Estimated by a model fitted to DFT

| Crystal | Method | Remark | Work of separation W_sep [J m-2] |
|---|---|---|---|
| Cu (111) on top of B-ended aluminium diboride-type AlB2 (0001) | ML-r2SCAN+rVV10 | this method has passed no lab check, and failed one on pairs that react | 3.16 |
| P-3m1 Hf2N2S(0001) on I-42d MgGeAs2(100) | ML-r2SCAN+rVV10 | - | 0.93 |
| TaN (100) (Fm-3m) on TiSi2 (021) (Cmcm) | ML-r2SCAN+rVV10 | - | 2.18 |
| C (0001) (P6_3/mmc) on CdSe (0001)A (P6_3mc) | ML-r2SCAN+rVV10 | this method failed a lab check: work of separation | 0.19 |
| HgIn (10-14) (R-3m) on ThSiO4 (100) (I4_1/amd) | ML-r2SCAN+rVV10 | this method failed a lab check: work of separation | 0.8 |
| MoN (10-10) (P6_3mc) on CoB (210) (Pnma) | ML-r2SCAN+rVV10 | - | 3.42 |
| Ta4N5 (100) (I4/m) on InGaSb2 (001) (P-4m2) [zincblende (100)] | ML-r2SCAN+rVV10 | this method failed a lab check: work of separation | 1.6 |
| RbHoS2 (10-14) (R-3m) on Na3OCl (110) (Pm-3m) | ML-r2SCAN+rVV10 | - | 0.61 |
| Fm-3m ScSb(100) on Pmmn Cu3Al(001) | ML-r2SCAN+rVV10 | - | 1.79 |
| CuAl (10-1) (C2/m) on PaIr3 (100) (Pm-3m) | ML-r2SCAN+rVV10 | - | 5.14 |